Q: What does ML-r2SCAN + SOC give for Ca1 O9 Si3 Sr2 in P1, no. 1?
A: The r2SCAN band gap with spin-orbit coupling is 5.3 eV.

Task: estimate the ML-r2SCAN + SOC result for C$_{3}$H$_{9}$NO$_{3}$S in P2$_{1}$2$_{1}$2$_{1}$, no. 19.
Answer: r2SCAN band gap with spin-orbit coupling 6.4 eV

Q: What does ML-r2SCAN + SOC give for F4 Na1 O2 Re1 in P$\bar{4}$2$_{1}$m, no. 113?
A: The r2SCAN band gap with spin-orbit coupling is 3.7 eV.

Task: estimate the ML-r2SCAN + SOC result for Cu1 Pu1 Rb1 Te3 in Cmcm, no. 63.
Answer: r2SCAN band gap with spin-orbit coupling 0.1 eV

Q: What does ML-r2SCAN + SOC give for Br6 Rb3 Sc1 in C2/c, no. 15?
A: The r2SCAN band gap with spin-orbit coupling is 3.6 eV.

Task: estimate the ML-r2SCAN + SOC result for Cl5 Cs1 Pt2 in Pnma, no. 62.
Answer: r2SCAN band gap with spin-orbit coupling 1.8 eV

Task: estimate the ML-r2SCAN + SOC result for Mg6 O8 Sn1 in Fm$\bar{3}$m, no. 225.
Answer: r2SCAN band gap with spin-orbit coupling 4.6 eV

Q: What does ML-r2SCAN + SOC give for Bi1 In1 S3 in Cmc2$_{1}$, no. 36?
A: The r2SCAN band gap with spin-orbit coupling is 1.4 eV.

Task: estimate the ML-r2SCAN + SOC result for Au1 Ca2 Cd2 Cl14 Cs5 in Fm$\bar{3}$m, no. 225.
Answer: r2SCAN band gap with spin-orbit coupling 2.5 eV

Task: estimate the ML-r2SCAN + SOC result for As1 Li1 Se1 Sr2 in P2$_{1}$/m, no. 11.
Answer: r2SCAN band gap with spin-orbit coupling 1.6 eV

Task: estimate the ML-r2SCAN + SOC result for C12H9ClN2O2Ru in P-1.
Answer: r2SCAN band gap with spin-orbit coupling 2.4 eV

Task: estimate the ML-r2SCAN + SOC result for KNa3Pa4O12 in Im-3.
Answer: r2SCAN band gap with spin-orbit coupling 3.1 eV